Rough figures, taken from calculations and perturbed at random

- HfO2 (space group Pca21), Mg on Hf's site next to Mg on Hf's site: approximate HSE (remark: the host may rearrange around Mg_Hf–Mg_Hf(0); the host may rearrange around Mg_Hf(0)) Eb ((Mg_Hf–Mg_Hf) (q = 0) from Mg_Hf (q = 0) + Mg_Hf (q = 0), energy cost of separating the pair) 1.58 eV